Calculated results with some random noise added

## cubic Y2O3, vacancy–Ca defect pair (Va_O–Ca_Y)
approximate HSE06 results
remark: the host may rearrange around Ca_Y(+1)
binding energy Eb for Fermi level at the host's own trapped hole's level (isolated defects minus complex): 0.36 eV

## zincblende AlAs, Va_Al-mediated Be_Al diffusion, q=-4
approximate r2SCAN results
remark: The guest and the vacancy have formal charges of one sign, so they may repel, and be kept together only by the definition
3D migration energy barrier Em: 1.54 eV

## 3C-SiC, migration of the Br interstitial, q=-1
approximate r2SCAN results
remark: The final single points moved r2SCAN's barrier by -0.14 eV, so it depends on the k-points, or on which electronic state a run finds
3D migration energy barrier Em: 1.45 eV

## CaF2 in Fm-3m, Hf migration by the interstitial mechanism, fluorite-type, charge +2, unpaired electrons: 2
approximate r2SCAN results
3D migration energy barrier Em: 2.95 eV